Surrogate-model predictions

monoclinic zirconium dioxide, selenium-vacancy pair (Se_O–V_O) by ML-estimated HSE06 -> binding energy (positive = bound) for Se_O[0] + V_O[+1] ⇌ (Se_O-V_O)[+1] 0.71 eV
zinc-blende boron nitride, antimony-hydrogen pair (Sb_B–H_i) by ML-estimated HSE06 -> binding energy (positive = bound) for Sb_B[0] + H_i[−1] ⇌ (Sb_B-H_i)[−1] 1.36 eV
alpha-quartz silicon dioxide in P3221, tin-tin pair (Sn_Si–Sn_Si) by ML-estimated HSE06 -> binding energy (positive = bound) for Sn_Si[0] + Sn_Si[0] + h⁺ ⇌ (Sn_Si-Sn_Si)[+1] -0.09 eV
HfO2 in P21/c, P migration by the interstitial mechanism, monoclinic, charge +3 by surrogate HSE06 -> migration barrier 2.71 eV
4H-silicon carbide, platinum-silicon pair (Pt_C–Si_C) by ML-estimated HSE06 (remark: shallow levels aren't counted) -> (−1/−2) CTL above the VBM 3.03 eV
zinc-blende InP in F-43m, Nb on In's site next to a vacancy of In by surrogate HSE06 -> binding energy (positive = bound) for p-type limit, E_F = E_v 0.38 eV
cubic diamond (carbon), lithium-manganese pair (Li_i–Mn_i) by ML-predicted HSE06 (remark: shallow levels aren't counted) -> (+3/+2) CTL below the CBM 4.63 eV
cubic indium(III) oxide, tantalum-tungsten pair (Ta_In–W_In) by ML-estimated HSE06 (remark: shallow levels aren't counted) -> (+4/+3) CTL above the VBM 2.31 eV
Si2N2O in Cmc21, Sn migration by the interstitial mechanism, orthorhombic, charge 0 by surrogate r²SCAN -> migration barrier 0.85 eV
Ge (germanium), cobalt-sulfur pair (Co_Ge–S_Ge) by ML-estimated HSE06 -> binding energy (positive = bound) for Co_Ge[−1] + S_Ge[0] ⇌ (Co_Ge-S_Ge)[−1] 0.85 eV
rhombohedral LAO, yttrium-yttrium pair (Y_Al–Y_La) by ML-HSE06 -> binding energy (positive = bound) for E_F = E_v + E_g/2 0.13 eV
Si (silicon), germanium-palladium pair (Ge_Si–Pd_Si) by ML-estimated HSE06 -> binding energy (positive = bound) for Ge_Si[0] + Pd_Si[0] ⇌ (Ge_Si-Pd_Si)[0] 0.1 eV
hexagonal lanthana, cobalt-cobalt pair (Co_i–Co_i) by ML-estimated HSE06 -> binding energy (positive = bound) for Co_i[+1] + Co_i[+1] ⇌ (Co_i-Co_i)[+2] 0.2 eV
zinc-blende GeSi, substitutional silver on the germanium site adjacent to substitutional vanadium on the silicon site, an ordered alloy by surrogate HSE06 -> binding energy (positive = bound) for neutral pair from neutral constituents 0.92 eV
AlAs (aluminum arsenide), magnesium-tellurium pair (Mg_Al–Te_As) by ML-estimated HSE06 -> binding energy (positive = bound) for p-type limit, E_F = E_v 0.61 eV
rutile (titania), beryllium-nickel pair (Be_i–Ni_i) by ML-predicted HSE06 (remark: shallow levels aren't counted) -> (+2/+1) CTL below the CBM 0.24 eV
hcp cobalt, vacancy-assisted diffusion of substitutional phosphorus on cobalt sites by estimated r²SCAN -> migration barrier 0.86 eV
alpha-Al2O3 in R-3c, Mo on Al's site next to interstitial Cr by surrogate HSE06 (remark: shallow levels aren't counted) -> (+4/+3) CTL above the VBM 1.81 eV
GaAs (gallium(III) arsenide), vacancy-assisted diffusion of substitutional sulfur on arsenic sites, q=0 by estimated HSE06 -> migration barrier 2.6 eV
GaN (gallium(III) nitride), zirconium-nickel pair (Zr_Ga–Ni_i) by estimated HSE06 -> binding energy (positive = bound) for p-type limit, E_F = E_v -1.06 eV
HfZrO4 (HZO) in Pc, tungsten-zinc pair (W_Zr–Zn_Hf), an ordered alloy by surrogate HSE06 -> binding energy (positive = bound) for neutral pair from neutral constituents 5.5 eV
ZnSe (zinc(II) selenide), indium-tellurium pair (In_Zn–Te_Se) by ML-HSE06 -> binding energy (positive = bound) for neutral pair from neutral constituents 0.08 eV
AlN (aluminum nitride), silicon-tungsten pair (Si_Al–W_Al) by ML-HSE06 (remark: shallow levels aren't counted) -> (+1/0) CTL above the VBM 4.32 eV
cuprite copper(I) oxide, interstitial molybdenum diffusion, q=+2 by ML-HSE06 -> migration barrier 0.79 eV